Estimated by a model fitted to DFT

HfSiO4 [I41/amd], B on Si's site next to Zr on Si's site by ML-HSE06 -> binding energy (positive if they attract) (Fermi level at mid-gap) 0.26 eV
h-BN [P63/mmc], Al on B's site next to In on B's site by ML-estimated HSE06 -> binding energy (positive if they attract) (Al_B(0) + In_B(+1) → Al_B–In_B(+1)) 0.49 eV